Surrogate-model predictions for real and hypothetical materials (not simulated directly):

Sr<sub>2</sub>Ni<sub>2</sub>Pb [P2<sub>1</sub>/m] | ML-r2SCAN meta-GGA | elastic tensor component C<sub>13</sub> 28 GPa
glassy SrH (atomic ratio Sr:H = 74:26, mass density 2.074 g cm⁻³) | ML-r2SCAN+rVV10 (remark: a learned potential made the glass; the potential biases the coordination) | mean coordination number 8
ZnNiF<sub>4</sub> [P-1], at 300 K | ML-r2SCAN+U | ρc_v 3.1 MJ/(m³ K)
YHoO<sub>2</sub>S [P4mm] | ML-r2SCAN meta-GGA | vibrational Helmholtz free energy at 50 K 52 meV per atom
K<sub>2</sub>CuTiO<sub>4</sub> [P-1] | ML-r2SCAN+U | μ_0M_s 0.00 T
Y<sub>2</sub>Cu<sub>4</sub>Ge<sub>3</sub>As [P4mm] | ML-r2SCAN meta-GGA | optical reflectivity R at 550 nm 50 %
YTh<sub>2</sub>N [Im-3] | ML-r2SCAN+rVV10 | imaginary part of the dielectric function at 633 nm 20
NdCr<sub>3</sub>H<sub>31</sub>C<sub>23</sub>O<sub>15</sub> [P-1] | ML-r2SCAN+rVV10 | vibrational Helmholtz free energy at 1000 K 24 meV per atom
La2Mg6Zr4Ta9 [Ima2] | ML-r2SCAN meta-GGA | imaginary part of the interband dielectric function at 1 eV 46
Na<sub>2</sub>BaU<sub>2</sub>O<sub>7</sub> [I4/mmm] | ML-r2SCAN+U shifted to the HSE06 gap | lowest photon energy with direct absorption coefficient α<sub>dir</sub> ≥ 10 μm⁻¹ 5.3 eV
Zr4CuGaC2 [P-6m2] | ML-r2SCAN meta-GGA | imaginary part of the dielectric function at 633 nm 12
C<sub>18</sub>H<sub>15</sub>NO<sub>5</sub> [Cc] | ML-r2SCAN + spin-orbit coupling | valence-band spin-splitting coefficient α 0.013 eV Å
Tl<sub>3</sub>NpF<sub>7</sub> [Cm] | ML-r2SCAN meta-GGA | formation energy with SOC -2.8 eV atom⁻¹
Ba<sub>2</sub>LuF<sub>3</sub> [P-3m1] | ML-r2SCAN+rVV10 | transverse sound velocity 1.9 km s⁻¹
YMnCr [P4<sub>1</sub>32] | ML-r2SCAN meta-GGA | current spin polarisation P 17 %
NaSbS2 [C2/c] | ML-r2SCAN meta-GGA | first moment of the normalized phonon density of states 161 1/cm